Machine-learning estimates, not calculations

Crystal  Space group  Case  Theory  Remark  Result
α-quartz GeO2  P3121  F on O's site next to S on O's site  estimated HSE06  shallow levels aren't counted  (+2/+3) triple donor level above the valence band 0.77 eV
2H-WSe2  -  Hf–Na defect pair (Hf_W–Na_i)  ML-predicted HSE06  -  pairing energy (Hf_W^-2 + Na_i^+1 ⇌ (Hf_W–Na_i)^-1, energy released on pairing) 0.82 eV
rutile TiO2  P4_2/mnm, no. 136  In–W defect pair (InTi–WTi)  surrogate HSE06  -  pairing energy (In_Ti^-1 + W_Ti^-1 ⇌ (In_Ti–W_Ti)^-2, energy released on pairing) 0 eV
rhombohedral LaAlO3  -  Au hopping between interstitial positions, 1- charge state  estimated HSE06  -  migration barrier 1.06 eV
zinc-blende ZnS  -  Sc–vacancy defect pair (ScZn–VS)  estimated HSE06  shallow levels aren't counted  (−1/0) acceptor level above the valence band 2.49 eV
wurtzite AlN  P63mc  Mg on Al's site next to Sc on Al's site  ML-predicted HSE06  -  pairing energy (Mg_Al^0 + Sc_Al^0 ⇌ (Mg_Al–Sc_Al)^0, energy released on pairing) 0.04 eV
4H-SiC  -  Mg–Pt defect pair (MgSi–PtSi)  surrogate HSE06  -  pairing energy (neutral pair from neutral constituents, energy released on pairing) 0.81 eV
molybdenite (MoS2)  P6_3/mmc, no. 194  Zn–vacancy defect pair (ZnMo–VMo)  estimated HSE06  -  pairing energy (neutral pair from neutral constituents, energy released on pairing) 1.66 eV
zircon-type ZrSiO4  -  S hopping between interstitial positions, 2+ charge state  ML-predicted r2SCAN  -  migration barrier 1.38 eV
cuprite (Cu2O)  -  In–Y defect pair (InCu–YCu)  ML-HSE06  shallow levels aren't counted  (+1/+2) double donor level above the valence band 1.15 eV
HfZrO4  Pc  La on Hf's site next to Se on O's site, an ordered alloy  ML-predicted HSE06  shallow levels aren't counted  (+5/+7) transition level above the valence band 0.62 eV
cubic CaF2  -  Nb–Cl defect pair (Nb_Ca–Cl_i)  ML-predicted HSE06  shallow levels aren't counted  (+1/+2) double donor level above the valence band 4.13 eV
diamond-cubic Ge  Fd-3m  Te on Ge's site next to interstitial Cu  surrogate HSE06  -  pairing energy (Te_Ge^+2 + Cu_i^+1 ⇌ (Te_Ge–Cu_i)^+3, energy released on pairing) -0.57 eV
A-type La2O3  -  As–Be defect pair (AsO–BeLa)  ML-predicted HSE06  -  pairing energy (neutral pair from neutral constituents, energy released on pairing) 3.07 eV
wurtzite ZnO  P63mc  In on Zn's site next to interstitial Li  ML-HSE06  -  pairing energy (EF at midgap, energy released on pairing) -0.49 eV
bixbyite In2O3  Ia-3  Al on In's site next to interstitial Cu  ML-predicted HSE06  -  pairing energy (Al_In^0 + Cu_i^+2 ⇌ (Al_In–Cu_i)^+2, energy released on pairing) 0.52 eV
zircon-type HfSiO4  -  Ta–F defect pair (Ta_Si–F_i)  surrogate HSE06  -  pairing energy (neutral pair from neutral constituents, energy released on pairing) 5.16 eV
β-Ga2O3  -  Au hopping between interstitial positions, 3+ charge state  estimated r2SCAN  -  migration barrier 0.99 eV
rock-salt MgO  -  I–Li defect pair (IO–LiMg)  ML-predicted HSE06  -  pairing energy (I_O^+2 + Li_Mg^-1 ⇌ (I_O–Li_Mg)^+1, energy released on pairing) 1.9 eV
InGaAs2  P-4m2  Cd migration by the interstitial mechanism, ordered zinc-blende, charge +2  ML-estimated r2SCAN  -  migration barrier 0.67 eV
tetragonal ZrO2  -  v_Zr-mediated Ca_Zr diffusion, 6- charge state  surrogate r2SCAN  -  migration barrier 2.96 eV
beta-Si3N4  -  As–C defect pair (AsN–CSi)  ML-predicted HSE06  shallow levels aren't counted  (+2/+3) triple donor level above the valence band 0.1 eV
zinc-blende Si0.5Ge0.5  -  Br–P defect pair (BrSi–PSi), ordered alloy structure  estimated HSE06  -  pairing energy (Br_Si^-1 + P_Si^+1 + e⁻ ⇌ (Br_Si–P_Si)^-1, energy released on pairing) 0.54 eV
diamond cubic Si  Fd-3m, no. 227  interstitial Co atom complexed with an interstitial vanadium atom  ML-HSE06  -  pairing energy (EF at the VBM, energy released on pairing) -0.37 eV
h-BN  -  Sn–Fe defect pair (Sn_B–Fe_i)  estimated HSE06  -  pairing energy (Sn_B^+1 + Fe_i^0 ⇌ (Sn_B–Fe_i)^+1, energy released on pairing) 1.42 eV
hexagonal GaN  -  La–Mn defect pair (LaGa–MnGa)  ML-HSE06  -  pairing energy (EF at the VBM, energy released on pairing) 0.18 eV
ZnTe  F-43m  Ga migration by the interstitial mechanism, zinc-blende, charge +3  ML-predicted r2SCAN  -  migration barrier 1.15 eV
rock-salt TiC  -  v_C-mediated F_C diffusion  surrogate r2SCAN  -  migration barrier 3.19 eV
alpha-quartz SiO2  P3221  Be on Si's site next to Sr on Si's site  ML-predicted HSE06  shallow levels aren't counted  (0/+1) donor level above the valence band 1.2 eV
θ-Al2O3  -  C hopping between interstitial positions, 4+ charge state  ML-predicted HSE06  -  migration barrier 1.69 eV
C  Fd-3m  S on C's site next to interstitial Li  surrogate HSE06  -  pairing energy (EF at midgap, energy released on pairing) 0.67 eV
baddeleyite-type HfO2  -  Ba–Co defect pair (Ba_Hf–Co_i)  surrogate HSE06  shallow levels aren't counted  (−2/−1) double acceptor level above the valence band 4.52 eV